crystalline W₃ZrN₄ electrode on amorphous ZrO₂ by ML-r2SCAN meta-GGA (remark: a learned potential made the glass) => work per unit area to separate the interface without relaxation 1.60 J m-2
chalcopyrite MgSnP₂, Sn_Mg, growth conditions most conducive to defect formation by ML-r2SCAN with HSE06 band edges (remark: further charges may be stable) => formation energy (E_F = E_g/2) 0.66 eV
Si₀.₅₂Ti₀.₃₉Mg₀.₀₉O₁.₉₁ glass by ML-r2SCAN meta-GGA (remark: a learned potential made the glass) => energy of formation -2.95 eV per atom
CuZn(110) coating on ilmenite-type MgTiO₃(0001) by ML-r2SCAN+rVV10 with HSE06 band edges => electron Schottky barrier 1.99 eV
tetragonal Zn₂O(CN₂) (space group P4̄m2, #115) by ML-r2SCAN and r2SCAN+rVV10 => total (electronic + ionic) dielectric constant 7.5
monoclinic Ba₃Bi₂S₇ (space group C2/m, #12), Baᵢ by ML-HSE06 hybrid DFT (remark: further charges may be stable) => (0/1-) defect level above the top of the valence band 1.86 eV
Cs4Mg4Sc3InSe12 (space group P21/m) by ML-r2SCAN+rVV10 => bulk modulus K 36.6 GPa
tetragonal Cd₂SiS₄ (space group I4̄2m, #121), (1 0 2) face by ML-r2SCAN+rVV10 => IP 6.62 eV
triclinic BaMg₁₂Hg₂S₁₅ (space group P1, #1) by ML-r2SCAN meta-GGA => ΔE_f -1.49 eV per atom
HgY2S4 (space group Fd-3m), (111) surface by ML-r2SCAN meta-GGA => E_surf 0.66 J m-2
monoclinic C₁₄H₁₆Li₂OS (space group P2₁, #4) by ML-r2SCAN+rVV10 => m_h 10.1 m0
CdZnO (Cd content 12.5%)/AlAs heterostructure, pseudomorphic on ZnO(0001) by ML-HSE06 + SOC (remark: this method failed a lab check) => VBO (first layer relative to the second layer) -0.41 eV
Ba3Sb2S7 (space group C2/c), F on S's site, in the growth that favours it most by ML-r2SCAN+rVV10 with HSE06 band edges (remark: further charges may be stable) => formation energy (E_F = E_g/2) 1.06 eV
tetragonal BaCaRu₂N₂ (space group P4̄m2, #115) by ML-r2SCAN meta-GGA => shear modulus 47.3 GPa
Pt(111) coating on wurtzite-type BeO(101̄0) by ML-r2SCAN+rVV10 (remark: this method failed a lab check) => interface separation energy 0.79 J m-2
BH8C2N2 (space group C2/m) by ML-HSE06 hybrid DFT => high-frequency dielectric constant ε_∞ 2.47
tetragonal SrCaSe₂ (space group P4/nmm, #129), Ag_Ca by ML-DD-RSH-CAM (remark: further charges may be stable) => (1+/0) defect level above the top of the valence band 0.42 eV
SiTaLaOxNy glass (Si:Ta:La = 56:39:5, O:N = 64:36) by ML-r2SCAN meta-GGA (remark: a learned potential made the glass) => predicted bandgap with tail states 2.47 eV
La₀.₆₇Al₀.₃₃O₁.₅ glass by ML-r2SCAN+rVV10 (remark: a learned potential made the glass) => formation energy E_f -3.57 eV per atom
monoclinic PtSi₂O₆ (space group C2, #5), F_O by ML-r2SCAN with HSE06 band edges (remark: further charges may be stable) => (1+/0) defect level above the top of the valence band 1.74 eV
ScIr on Si(110), with segregated Mg by ML-r2SCAN meta-GGA => specific interface energy γ_i 0.39 J m-2
monoclinic Ba₂LaTaO₆ (space group C2/m, #12), (0 0 1) face, from the bulk band edges by ML-r2SCAN meta-GGA => IP 3.05 eV
In₀.₁₈₇₅Ga₀.₈₁₂₅As₀.₅₆₂₅P₀.₄₃₇₅/SiSn (Sn content 9.375%) heterostructure, pseudomorphic on GaAs(001) by ML-HSE06 + SOC (remark: this method failed a lab check) => CBO (second layer relative to the first layer) -0.46 eV
monoclinic Li₃TaO₄ (space group C2/c, #15), N_O, growth conditions most conducive to defect formation by ML-r2SCAN with HSE06 band edges (remark: further charges may be stable) => formation energy (E_F = E_g/2) 1.31 eV
Mg₀.₆₁Si₀.₂₅Al₀.₁₄O₁.₃₂ glass by an ML model of a learned potential => ρ 2.80 g cm⁻³
amorphous Ga48B42Al10 oxide by ML-r2SCAN meta-GGA (remark: a learned potential made the glass) => total dielectric constant (electronic + ionic) 7.6
ScCuSn2 (space group Cmcm), (010) surface by ML-RPBE => H adsorption energy (RPBE) 0.23 eV
monoclinic Ca₂MnF₈ (space group C2/m, #12), (2 0 1̄) face, from the bulk band edges by ML-HSE06 hybrid DFT => IP 10.63 eV
orthorhombic Pd₃Al (space group Pmmn, #59), (1 2 1) face by ML-r2SCAN meta-GGA => vacuum work function 4.84 eV
Ga(010) coating on orthorhombic perovskite-type LaInO₃(001) by ML-r2SCAN+rVV10 with HSE06 band edges => electron Schottky barrier 1.23 eV
amorphous Ga50Zn47Si3 oxide by ML-r2SCAN+rVV10 (remark: a learned potential made the glass) => E-modulus 97 GPa
Ni host with F solute at T = 750 K by ML-r2SCAN meta-GGA => ΔG_seg at grain boundaries -1.43 eV